Surrogate-model predictions

## 2H-WS2 [P63/mmc], Ti substituting for W in the first coordination shell of one Ti atom in place of a host W atom
ML-predicted HSE06 results
remark: shallow levels aren't counted
thermodynamic -2/-3 level above the valence band: 1.37 eV

## 4H-SiC [P63mc], Se atom occupying a C site beside Sc replacing a Si atom
surrogate HSE06 results
remark: shallow levels aren't counted
(0/-1) level measured from the valence band maximum: 3.09 eV

## wurtzite GaN [P63mc], Cd on Ga's site next to interstitial vanadium (V, which isn't a vacancy)
ML-predicted HSE06 results
remark: shallow levels aren't counted
E(2+/+) - E$_{VBM}$: 1.81 eV

## rutile (TiO2), aluminum at a titanium site paired with a Be_i interstitial
ML-predicted HSE06 results
remark: shallow levels aren't counted
+2/+1 ionization level above the VBM: 0.27 eV

## rhombohedral perovskite LaAlO3, first-neighbour pair formed by W at a site normally held by Al and Fe occupying one La site
estimated HSE06 results
remark: shallow levels aren't counted
ε(+4/+3) above the valence band maximum: 0.18 eV

## polar orthorhombic HfO2 [Pca21], complex of the Se_O substitutional defect and substitutional Te on the O site at nearest-neighbour separation
estimated HSE06 results
remark: shallow levels aren't counted
+2/0 level, VBM-referenced: 2.24 eV

## fluorite CaF2, single Be atom replacing Ca immediately neighbouring substitutional Sn on the Ca site
ML-estimated HSE06 results
remark: shallow levels aren't counted
-2/-3 level, VBM-referenced: 9.11 eV

## diamond cubic Si [Fd-3m], Sb-on-Si substitution adjacent to Cu occupying one Si site
ML-HSE06 results
remark: shallow levels aren't counted
transition level above valence band (+1/0): 0.11 eV

## β-Ga2O3, nearest-neighbour configuration of one N atom in place of a host O atom and La on the Ga sublattice
estimated HSE06 results
remark: shallow levels aren't counted
energy of the +2/+1 transition above the valence band top: 1.21 eV

## C-type Sc2O3, interstitial H immediately neighbouring interstitial Fe
surrogate HSE06 results
remark: shallow levels aren't counted
ε(+2/+1) − E_V: 3.19 eV

## bixbyite In2O3, Cu substituting for In next to S on the O sublattice
surrogate HSE06 results
remark: shallow levels aren't counted
E(+4/+2) − E_VBM: 1.17 eV

## HfZrO4 [Pc], Al_Hf-Ge_Hf complex, an ordered alloy
ML-estimated HSE06 results
remark: shallow levels aren't counted
E(0/-1) − E_VBM: 1.08 eV

## wurtzite BeO [P63mc], Nb_Be-Zn_Be pair
estimated HSE06 results
remark: shallow levels aren't counted
location of ε(-2/-3) above the valence band edge: 8.72 eV

## α-quartz SiO2, interstitial K next to interstitial Na
ML-estimated HSE06 results
remark: shallow levels aren't counted
position of the +2/0 level above the VBM: 5.13 eV

## theta-Al2O3, 1NN complex of a single Mg atom replacing Al with one Na atom in place of a host Al atom
estimated HSE06 results
remark: shallow levels aren't counted
transition level above valence band (-2/-3): 2.38 eV

## orthorhombic Si2N2O, Li on Si's site next to S on N's site
ML-HSE06 results
remark: shallow levels aren't counted
transition level above valence band (+1/0): 0.73 eV

## monoclinic ZrO2, one Mn atom in place of a host Zr atom as a nearest neighbour of a single Ti atom replacing Zr
estimated HSE06 results
remark: shallow levels aren't counted
energy of the 0/-1 transition above the valence band top: 1.93 eV

## bulk hexagonal BN, V_B defect in the first coordination shell of the F-on-N substitution
estimated HSE06 results
remark: shallow levels aren't counted
transition level above valence band (-1/-2): 4.63 eV

## zircon, ZrSiO4, N at an interstitial site and a single Ni interstitial on neighbouring sites
estimated HSE06 results
remark: shallow levels aren't counted
+2/+1 level relative to the VBM: 1.86 eV

## cubic Y2O3, Ca substituting for Y paired with Mg at an Y site
ML-estimated HSE06 results
remark: shallow levels aren't counted
location of ε(0/-1) above the valence band edge: 1.31 eV